Surrogate-model predictions

film of orthorhombic perovskite SrNbO₃(010) on orthorhombic LaInO₃(001) / surrogate r2SCAN+rVV10 (remark: this method failed a lab check: work of separation) / interfacial work of separation: 2.5 J m-2
film of hexagonal Ho(0001) on orthorhombic Hf₃AlN(021) / surrogate r2SCAN+rVV10 / interfacial work of separation: 3.2 J m-2
film of TiAl3-type NbGa₃(112) on cubic LaRh₂(110) / surrogate r2SCAN+rVV10 / interfacial work of separation: 3.1 J m-2
film of orthorhombic Pd₂B(010) on L12 TmIn₃(110) / surrogate r2SCAN+rVV10 / interfacial work of separation: 3 J m-2
film of hexagonal WC(10-10) on GdFeO3-type SrRuO₃(010) / surrogate r2SCAN+rVV10 / interfacial work of separation: 2.5 J m-2
film of MgCu2-type ScNi₂(111) on cubic MgAg(111) / surrogate r2SCAN+rVV10 / interfacial work of separation: 3.3 J m-2
film of cubic Li₂S(111) on rhombohedral Bi₂Se₃(0001) / surrogate r2SCAN+rVV10 / interfacial work of separation: 0.3 J m-2
film of hexagonal PdTe(0001) on hexagonal Cr₂AlC(10-10) / surrogate r2SCAN+rVV10 / interfacial work of separation: 1.8 J m-2
film of body-centered cubic Nb(110) on cubic In₂O₃(110) / surrogate r2SCAN+rVV10 (remark: this method failed a lab check: work of separation) / interfacial work of separation: 3.4 J m-2
film of hexagonal MoP(0001) on hexagonal La₁₀Si₈O₃(10-10) / surrogate r2SCAN+rVV10 / interfacial work of separation: 3.2 J m-2
film of B2 NdCd(100) on cubic HfN(100) / surrogate r2SCAN+rVV10 / interfacial work of separation: 1.8 J m-2
film of rhombohedral Zr₃O(11-23) on cubic ErSb(100) / surrogate r2SCAN+rVV10 / interfacial work of separation: 2.4 J m-2
film of monoclinic TaTe₂(20-1) on rhombohedral La₄Ti₃O₁₂(0001) / surrogate r2SCAN+rVV10 (remark: this method failed a lab check: work of separation) / interfacial work of separation: 0.5 J m-2
Pm-3m Ti3AlN(110) on Pm-3m SmRh(100) / surrogate r2SCAN+rVV10 / interfacial work of separation: 4.7 J m-2
film of orthorhombic ZrGe₂(010) on hexagonal Ru(0001) / surrogate r2SCAN+rVV10 / interfacial work of separation: 4 J m-2
I4/mcm Hf2Si(211) on Fm-3m Li3Sb(100) / surrogate r2SCAN+rVV10 (remark: this method failed a lab check: work of separation) / interfacial work of separation: 1.6 J m-2
interface between Zn(0001) and Si-ended Mo₃Si(110) / surrogate r2SCAN+rVV10 (remark: this method has passed no lab check, and failed one on pairs that react) / interfacial work of separation: 1.9 J m-2
film of cubic TiN(100) on orthorhombic Sr₃P₄(100) / surrogate r2SCAN+rVV10 (remark: this method failed a lab check: work of separation) / interfacial work of separation: 0.8 J m-2
film of cubic Mo₃Si(111) on face-centered cubic Pb(100) / surrogate r2SCAN+rVV10 / interfacial work of separation: 2.4 J m-2
film of orthorhombic ZrSi(111) on orthorhombic PtO₂(010) / surrogate r2SCAN+rVV10 (remark: this method failed a lab check: work of separation) / interfacial work of separation: 4.1 J m-2
film of tetragonal CuGaSe₂(110) on tetragonal Pb₂ZrTiO₆(100) [perovskite (110)] / surrogate r2SCAN+rVV10 / interfacial work of separation: 0.8 J m-2
film of orthorhombic NbB(001) on antifluorite Na₂Te(110) / surrogate r2SCAN+rVV10 (remark: this method failed a lab check: work of separation) / interfacial work of separation: 1 J m-2
Im-3m Cr(110) on F-43m NbRuSb(100) / surrogate r2SCAN+rVV10 (remark: this method failed a lab check: work of separation) / interfacial work of separation: 2.8 J m-2
P21/c Pt5Se4(001) on F-43m CdS(110) / surrogate r2SCAN+rVV10 (remark: this method failed a lab check: work of separation) / interfacial work of separation: 0.6 J m-2
film of tetragonal Ni₂B(110) on MgCu2-type ScNi₂(111) / surrogate r2SCAN+rVV10 / interfacial work of separation: 4.3 J m-2
film of rhombohedral HgIn(11-20) on orthorhombic SrSi₆N₈(110) / surrogate r2SCAN+rVV10 (remark: this method failed a lab check: work of separation) / interfacial work of separation: 1.8 J m-2
film of cubic ScAl₃(100) on tetragonal NbRu(101) / surrogate r2SCAN+rVV10 / interfacial work of separation: 3.8 J m-2
film of orthorhombic Te₂SO₇(010) on tetragonal Ca₄As₂O(001) / surrogate r2SCAN+rVV10 / interfacial work of separation: 0.3 J m-2
film of tetragonal MnGa(001) on chalcopyrite MgGeAs₂(110) / surrogate r2SCAN+rVV10 (remark: this method failed a lab check: work of separation) / interfacial work of separation: 2.3 J m-2
film of 1T-PtTe₂(0001) on cubic FeNi₃(100) / surrogate r2SCAN+rVV10 / interfacial work of separation: 2.1 J m-2
film of TiSi₂(001) [Cmcm] on orthorhombic SrHfO₃(001) / surrogate r2SCAN+rVV10 (remark: this method failed a lab check: work of separation) / interfacial work of separation: 1.7 J m-2
film of orthorhombic BaCu₂S₂(101) on cubic Na₂Se(111) / surrogate r2SCAN+rVV10 / interfacial work of separation: 0.3 J m-2